amorphous Si24As10Se66
functional: ML-r2SCAN+D3
remark: a learned potential made the glass
estimated band gap E$_{g}$ excluding band-tail states: 2.19 eV

triclinic PtLa$_{6}$Br$_{10}$ (P-1)
functional: ML-HSE06
optical dielectric constant: 5.77

tetragonal ordered Zn$_{0.8}$Mg$_{0.2}$S (I-4), (1 2 0)-oriented surface
functional: ML-r2SCAN
VBM depth below vacuum: 6.41 eV

DyWSn (I4/mmm), (001) surface
functional: ML-RPBE
DFT (RPBE) adsorption energy for S*: -1.49 eV

BeAl2GeN4 (I-4), (100) surface
functional: ML-r2SCAN
surface energy σ: 3.05 J/m2

Pr (0001) (P6$_{3}$/mmc)/Ba$_{2}$NF (10-14) (R-3m)
functional: ML-r2SCAN+rVV10 with HSE06 band edges
remark: this method failed a lab check; 4f levels left out
φ$_{Bn}$: 0.08 eV

CaYSe2F (P-1)
functional: ML-HSE06
optical dielectric constant: 4.86

monoclinic Sn$_{2}$FeBi$_{3}$Se$_{8}$ (C2/m), Se vacancy (V$_{Se}$)
functional: ML-r2SCAN+rVV10 with HSE06 band edges
remark: further charges may be stable
(+1/0) defect level above the top of the valence band: 0.59 eV